Properties predicted by machine learning for materials that may not exist

Crystal & Space group & Theory & Remark & Estimated VBM–CBM gap [eV] \\
\hline
lanthanum cobalt germanide (LaCoGe) & Pnma & ML-hybrid DFT (HSE06) & - & 0.00 \\
potassium protactinium antimonide (KPaSb2) & R-3m & ML-hybrid DFT (HSE06) & - & 1.38 \\
Cs2(NO2)(NO3) & Ima2 & ML-hybrid DFT (HSE06) & - & 4.17 \\
zirconium tungsten selenide (Zr2WSe7) & P2_1/m & ML-DD-RSH-CAM & - & 0.25 \\
ScZrSbO6 & P312 & ML-hybrid DFT (HSE06) & - & 4.87 \\
potassium silver gallium fluoride (K2AgGaF6) & Fm-3m & ML-hybrid DFT (HSE06) & - & 4.41 \\
hafnium platinum germanide (HfPtGe) & F-43m & ML-HSEsol & - & 1.56 \\
Ni2HTeO6 & P1 & ML-hybrid DFT (HSE06) & - & 1.97 \\
Ba2P6O17 & P2_1 & ML-hybrid DFT (HSE06) & - & 7.46 \\
Ga(TeO3)(OH) & P2_1/m & ML-hybrid DFT (HSE06) & - & 4.79 \\
Ba2NdBe3Cu5O10 & R-3m & ML-hybrid DFT (HSE06) & 4f levels left out & 3.22 \\
thallium actinium cobalt oxide (Tl2AcCoO6) & P1 & ML-hybrid DFT (HSE06) & - & 1.73 \\